Estimated by a model fitted to DFT

With surrogate r2SCAN+rVV10, we obtain for Pnnm PtGe2(101) on Pm-3m ErMg(110) an ideal work of separation of 3.04 J m⁻².
Calculations on cubic VIr3(110) on a tetragonal Pd4S(110) substrate with surrogate r2SCAN+rVV10 yield an ideal work of separation of 5.16 J m⁻².
With surrogate r2SCAN+rVV10, we obtain for Rh(001) bonded to Ca-terminated CaSnO3(010) (remark: this method failed a lab check: a work of adhesion's change between two substrates) an ideal work of separation of 1.39 J m⁻².
With surrogate r2SCAN+rVV10, we obtain for cubic Ra(110) on a tetragonal ZnGeAs2(110) substrate (remark: this method failed a lab check: work of separation) an ideal work of separation of 1.46 J m⁻².
With surrogate r2SCAN+rVV10, we obtain for tetragonal PdHg(110) on a cubic Nb3Sn(110) substrate an ideal work of separation of 3.22 J m⁻².
Calculations on tetragonal V8N(110) on a tetragonal TaMoN(001) substrate with surrogate r2SCAN+rVV10 yield an ideal work of separation of 3.85 J m⁻².
With surrogate r2SCAN+rVV10, we obtain for cubic ZrW2(110) on a rhombohedral LiNbO3(11-20) substrate (remark: this method failed a lab check: work of separation) an ideal work of separation of 2.85 J m⁻².
With surrogate r2SCAN+rVV10, we obtain for cubic Pb(100) on a tetragonal SrS2(112) substrate (remark: this method failed a lab check: work of separation) an ideal work of separation of 0.58 J m⁻².
Calculations on R-3c InF3(01-12) on Pca21 HfO2(210) with surrogate r2SCAN+rVV10 yield an ideal work of separation of 1.52 J m⁻².
With surrogate r2SCAN+rVV10, we obtain for cubic Ta(111) on a cubic Fe3Al(110) substrate an ideal work of separation of 4.17 J m⁻².
With surrogate r2SCAN+rVV10, we obtain for cubic Ac(111) on a monoclinic MgMoO4(110) substrate (remark: this method failed a lab check: work of separation) an ideal work of separation of 1.49 J m⁻².
With surrogate r2SCAN+rVV10, we obtain for tetragonal ZnGa2S4(100) on a hexagonal GaN(11-20) substrate an ideal work of separation of 0.76 J m⁻².
Calculations on P6/mmm LaCu2(10-10) on R-3m Bi2Te3(0001) with surrogate r2SCAN+rVV10 (remark: this method failed a lab check: work of separation) yield an ideal work of separation of 2.03 J m⁻².
With surrogate r2SCAN+rVV10, we obtain for orthorhombic Mo2C(101) on an orthorhombic Pt2Ge3(100) substrate an ideal work of separation of 3.92 J m⁻².
Calculations on rhombohedral HgIn(11-20) on a hexagonal TiB2(10-12) substrate with surrogate r2SCAN+rVV10 yield an ideal work of separation of 2.24 J m⁻².
With surrogate r2SCAN+rVV10, we obtain for cubic CuAu3(111) on a cubic ScPt3(111) substrate an ideal work of separation of 3.4 J m⁻².